Formula; Symmetry; System; Method; Remark; Result
amorphous silicon yttrium oxynitride (Y/(Si+Y) = 0.28, N/(N+O) = 0.65); -; -; ML-r2SCAN with HSE06's shift; "a learned potential made the glass; this method failed a lab check"; estimated Tauc gap 4.37 eV
Zn solute in hcp Co at 550 K; -; -; ML-r2SCAN; -; GB segregation free energy -0.13 eV
Sr2VO4; I41/acd; v_V^0 defect, V-rich limit; ML-r2SCAN; -; formation energy 5.52 eV
SrHfAs2; R-3m; -; ML-r2SCAN+rVV10; -; shear modulus 52 GPa
monolayer PtTe2 on Sn(101); -; -; ML-r2SCAN+rVV10; -; rigid work of separation 0.53 J/m^2
Sr3CaTe4; P2/c; -; ML-r2SCAN+rVV10; -; effective mass of a hole (m*h) 0.66 m₀
a-SiO2/(Ba,Te)Ox/a-HfO2 (Ba:Te = 50:50 in the interlayer); -; -; ML-r2SCAN; "a learned potential made the glass; this method failed a lab check; the HfO2 is largely crystalline"; gate threshold voltage shift -1.040 V
Mg7ScBe15Cu8; Cm; (51-2)-oriented surface; ML-PBEsol; -; surface energy per unit area 1.62 J/m^2